Surrogate-model predictions

Crystal & Functional & Remark & Work of separation [J/m²] \\
\hline
cubic Li2Te(110)/hexagonal LiO(10-12) & ML-estimated r2SCAN+rVV10 & - & 1.17 \\
tetragonal ZrAl3(001)/cubic SrF2(110) & ML-estimated r2SCAN+rVV10 & this method failed a lab check: work of separation & 0.64 \\
Fm-3m HoTe(100) on Fdd2 Sr3P4(100) & ML-estimated r2SCAN+rVV10 & this method failed a lab check: work of separation & 1 \\
P42/n Nb3Si(100) on Pnma Ba3GeO(010) & ML-estimated r2SCAN+rVV10 & this method failed a lab check: work of separation & 1.54 \\
tetragonal CuAl2(101)/tetragonal Ta2Se(001) & ML-estimated r2SCAN+rVV10 & - & 0.53 \\
R-3m Sb(0001) on Fm-3m Rh(100) & ML-estimated r2SCAN+rVV10 & - & 2.73 \\
tetragonal ThSiO4(100)/hexagonal GaS(0001) & ML-estimated r2SCAN+rVV10 & - & 0.37 \\
tetragonal Ni3P(100)/orthorhombic ZrSi(010) & ML-estimated r2SCAN+rVV10 & - & 3.27 \\
cubic NiAl(110)/cubic Rb2PtCl6(110) & ML-estimated r2SCAN+rVV10 & this method failed a lab check: work of separation & 0.43 \\
Fm-3m RbBr(100) on P4/mmm K2PtCl4(001) & ML-estimated r2SCAN+rVV10 & - & 0.21 \\
cubic Nb3Al2C(100)/hexagonal Zn(0001) & ML-estimated r2SCAN+rVV10 & - & 2.72 \\
In(101) deposited on B-ended Ta2B(001) & ML-estimated r2SCAN+rVV10 & this method has passed no lab check, and failed one on pairs that react & 2.11 \\